Estimates from a network trained on simulations for real and hypothetical materials (not calculations):

Calculations on ScLaOS2 [P4/nmm] with ML-r2SCAN+rVV10 yield an electron effective mass along the c axis of 3.5 m_e. Calculations on CoPbGe2O6 [Cm] with ML-r2SCAN+U yield an electron effective mass along the c axis of 0.59 m_e. Calculations on BaNaB9O15 [P-1] with ML-r2SCAN yield an electron effective mass along the c axis of 0.57 m_e. Calculations on Hg3SiSe2Cl6 [P-3m1] with ML-r2SCAN+rVV10 yield an electron effective mass along the c axis of 0.66 m_e. Calculations on ordered AlSe0.75S0.25 [Pmn2_1] with ML-r2SCAN+rVV10 yield an electron effective mass along the c axis of 0.80 m_e. Calculations on Na2TlNdF8 [Pmmm] with ML-r2SCAN yield an electron effective mass along the c axis of 0.80 m_e. Calculations on Ba3SbN [Pnma] with ML-r2SCAN+rVV10 yield an electron effective mass along the c axis of 0.66 m_e. With ML-r2SCAN+rVV10, we obtain for EuLa2Ge2S8 [Cc] an electron effective mass along the c axis of 1.96 m_e. With ML-r2SCAN, we obtain for Ga2MgGeN4 [I-42m] an electron effective mass along the c axis of 0.232 m_e. With ML-r2SCAN, we obtain for Ga3SiTe2As2Se10 [Pm] an electron effective mass along the c axis of 2.19 m_e. Calculations on Al2CaO4 [P4_122] with ML-r2SCAN yield an electron effective mass along the c axis of 0.46 m_e. Calculations on GaAgGeTe4 [I-4] with ML-r2SCAN+rVV10 yield an electron effective mass along the c axis of 0.51 m_e. Calculations on Ag2SrSiSe4 [I222] with ML-r2SCAN+rVV10 yield an electron effective mass along the c axis of 0.31 m_e. With ML-r2SCAN, we obtain for orthorhombic TiLa2O5 an electron effective mass along the c axis of 4.8 m_e. Calculations on In3V4ScO16 [Pnc2] with ML-r2SCAN yield an electron effective mass along the c axis of 4.7 m_e. With ML-r2SCAN+U, we obtain for Sb3AlO7 [C222_1] an electron effective mass along the c axis of 1.27 m_e. With ML-r2SCAN+rVV10, we obtain for CdIBr [Ima2] an electron effective mass along the c axis of 0.38 m_e. With ML-r2SCAN+U, we obtain for MnMo2SbO8 [Cmmm] an electron effective mass along the c axis of 1.31 m_e. Calculations on HfBaAs2Se8 [P-3] with ML-r2SCAN+rVV10 yield an electron effective mass along the c axis of 1.43 m_e. With ML-r2SCAN, we obtain for Al20Mg3Ca2O35 [Pmn2_1] an electron effective mass along the c axis of 0.52 m_e. Calculations on SrCa2SeS2 [Cmc2_1] with ML-r2SCAN yield an electron effective mass along the c axis of 0.64 m_e. Calculations on CuBaBr4 [I4_1/amd] with ML-r2SCAN+U+rVV10 yield an electron effective mass along the c axis of 9.6 m_e. Calculations on CdSc4RbBr6F9 [Imma] with ML-r2SCAN yield an electron effective mass along the c axis of 6.4 m_e. With ML-r2SCAN, we obtain for Ca3Gd2Se2S4O18 [P1] an electron effective mass along the c axis of 19.4 m_e. Calculations on C10H8CdP2O4S [P-421m] with ML-r2SCAN+rVV10 yield an electron effective mass along the c axis of 5.1 m_e. With ML-r2SCAN, we obtain for Ca2H7C9N2O [I4/mmm] an electron effective mass along the c axis of 2.21 m_e. With ML-r2SCAN, we obtain for C8H20N2O2S [R-3] an electron effective mass along the c axis of 2.54 m_e. With ML-r2SCAN+rVV10, we obtain for SrLa2O7Al2 [C2/m] an electron effective mass along the c axis of 0.88 m_e. Calculations on AgLa2LiNa4Cl12 [R3] with ML-r2SCAN yield an electron effective mass along the c axis of 32 m_e. Calculations on KLaGeO4 [Pnma] with ML-r2SCAN yield an electron effective mass along the c axis of 0.53 m_e. Calculations on HgAg2TeCl2 [Cmc2_1] with ML-r2SCAN+rVV10 yield an electron effective mass along the c axis of 0.33 m_e. Calculations on Na4I3F [Immm] with ML-r2SCAN+rVV10 yield an electron effective mass along the c axis of 0.32 m_e.